Task: estimate the ML-r²SCAN + SOC result for ordered K1.5Rb1.5Ag5F8 (#164).
Answer: valence-band spin-splitting strength αv 0.0000 eV Å

Task: estimate the ML-r²SCAN + SOC result for ordered K1.5Na1.5BrO (#146).
Answer: valence-band spin-splitting strength αv 0.0699 eV Å

Q: What does ML-r²SCAN + SOC give for In1 K1 O2 (#47)?
A: The valence-band spin-splitting strength αv is 0.0000 eV Å.

Q: What does ML-r²SCAN + SOC give for Ag1 Bi2 Li1 Se4 (#82)?
A: The valence-band spin-splitting strength αv is 0.3480 eV Å.